Approximate values from a learned model for possibly hypothetical materials (not first-principles results):

largely disordered PbZr deposited on amorphous HfO2 by ML-r2SCAN meta-GGA (remark: a learned potential made the glass; this method failed a lab check) → effective workfunction Φ_eff 3.57 eV
Li2Ir (R-3m), (02-21) surface by ML-r2SCAN meta-GGA → work function Φ 2.96 eV
glassy Mg0.72Si0.28O1.28 by an ML model of a learned potential → mass density 2.82 g/cc
SrTa2O6 (Pnma), O vacancy hopping, ion charge: -2, path: the easiest by ML-r²SCAN on a learned potential's paths → E_mig 0.90 eV
Ta2V3CrY6 (P-6m2) by ML-r2SCAN meta-GGA → ΔH_f 0.13 eV per atom
ordered Cd0.25Zn0.75Te (P-4m2), Te on the Cd site (TeCd), in the growth that favours it most by ML-r²SCAN+rVV10 with HSE06 band edges (remark: further charges may be stable) → formation energy (E_F = E_g/2) 1.53 eV
In0.5Al0.1875Ga0.3125As/In0.6875Ga0.3125As0.5625P0.4375 on InP(001) by ML-HSE06 + SOC (remark: this method failed a lab check) → E_c(second layer) - E_c(first layer) -0.07 eV
PbCl2 bilayer by ML-r²SCAN+rVV10 (remark: this method failed a lab check) → reversible work of separation per unit interface area 0.254 J m-2
amorphous InPrO3 on InP by ML-r²SCAN with hybrid band edges (remark: a learned potential made the glass; this method failed a lab check; 4f levels left out) → CBO (insulator relative to the semiconductor) 0.69 eV
TaNb12Tc3Sb3P (Pmmm) by ML-r2SCAN meta-GGA → predicted band gap 0.00 eV
C4H9NaS7 (P-1) by ML-r²SCAN+rVV10 → m_e* 2.71 m0
SrCaZnP2 (Cmc21), P-site N (NP) by ML-HSE06 hybrid DFT (remark: further charges may be stable) → transition level ε(0/-) measured from the VBM 1.27 eV